Machine-learning estimates, not calculations

formula	functional	remark	result
fcc Ag(100) on top of α-V$_3$S(100)	ML-r2SCAN+rVV10	-	work of interfacial separation 2.04 J/m²
P21212 Pd7Se4(010) on P63/mmc Ti(10-11)	ML-r2SCAN+rVV10	-	work of interfacial separation 4.48 J/m²
P4132 Mo3Al2C(100) on Fm-3m ZrC(100)	ML-r2SCAN+rVV10	-	work of interfacial separation 3.19 J/m²
Zn(0001) on PbO(001) (litharge structure)	ML-r2SCAN+rVV10	this method failed a lab check: a work of adhesion's change between two substrates	work of separation (WoS) 0.35 J/m²